Calculated results with some random noise added

## HfO2 (P21/c), vacancy-assisted La on Hf sites (with V_Hf), q = -5, monoclinic
approximate HSE06 results
migration barrier (along [0 0 1]): 2.5 eV